# ML estimates for materials that may not exist (not simulated directly)

With ML-r2SCAN+rVV10, we obtain for fcc Au(111) deposited on cubic InP(110) (remark: this method failed a lab check) a work of separation of 1.36 J/m². With ML-HSE06, we obtain for interstitial aluminum (Al_i) in AlS (#160) (remark: further charges may be stable) a (+/0) CTL above the VBM of 1.97 eV. Calculations on AlNb4Te8 (#44) with ML-r2SCAN+rVV10 yield a valence-band hole effective mass of 3.05 m_0. Calculations on a neutral carbon vacancy (V_C) in ScTi4C4 (#12) (carbon-rich environment) with ML-r²SCAN yield an energy of formation of 1.96 eV.